According to ML-r²SCAN+rVV10, CdBr$_{2}$(0001) [4H polytype] on LaAsTe(100) (remark: this method failed a lab check) has a work of separation of 0.39 J/m².
According to ML-r²SCAN+rVV10 with HSE06 band edges, Be(0001) deposited on β-NaFeO2-structured LiGaO$_{2}$(010) has an electron barrier height of 1.15 eV.
At the ML-DFT-r2SCAN level, the (001) surface of Y2Zr3Ga4 [P21/c] shows an E$_{vac}$ − E$_{F}$ of 3.46 eV.
At the ML-DFT-HSE06 level, WCrPt6 [P4/mmm] shows an estimated band-gap energy of 0.00 eV.
At the ML-DD-RSH-CAM with r²SCAN's spin-orbit coupling level, Ba$_{13}$ReHg$_{2}$Te$_{2}$Se$_{13}$ [Cm, No. 8] shows an estimated band-gap energy of 1.79 eV.
According to ML-DFT-r2SCAN, Sr$_{2}$Au$_{6}$Sn$_{3}$ [P-62m, No. 189] has an electron-phonon resistivity at 300 K of 60 uOhm cm.
At the ML-r²SCAN+rVV10 level, AgCdLaTe$_{3}$ [Cm, No. 8] shows a formation energy per atom of -0.92 eV per atom.
According to an ML model of a dielectric-dependent hybrid + spin-orbit coupling, the PbSnO$_{3}$/PbSn$_{x}$Ti$_{1-x}$O$_{3}$ (x = 0.5) interface (substrate: BaSnO$_{3}$(001)) (remark: this method failed a lab check) has a valence band offset of PbSnO$_{3}$ with respect to PbSn$_{0.5}$Ti$_{0.5}$O$_{3}$ of -0.24 eV.